Estimates, from a fitted model

For each compound: ML-estimated dielectric constant; ML-estimated shear modulus [GPa]; ML-estimated volume per atom [Å³]
K2Si2Se5: 7.5 7.9 29.4
Ba2Sc0.97Y0.03NbLa0.036O6.054: 44 100 14.04
BaSi3O7: 7.8 55 13.20
copper zinc fluoride (Cu0.23Zn0.77F2): 6.8 37 11.36
LiNb5O13: 40 57 12.38
TiCd2HgTe2S3: 16 15 26.2
Bi2SO5: 34 26 14.87
Ti0.18Ru0.82O2: 26 90 10.55
SnLaSbO6: 13 58 14.09
lithium calcium niobium oxide (Li2CaNb2O7): 41 66 11.36
AlSi2AgO6 (space group C2/c): 8 71 10.63
BiBa2SbP2O9: 14 28 16.05
CaBa2Ge4B2O14: 9 44 13.60
sodium silver iodide (Na0.9Ag0.1I): 6.8 7.8 34.5
CoNOPr: 23 62 13.61
NaBiO6Si2: 11 39 13.16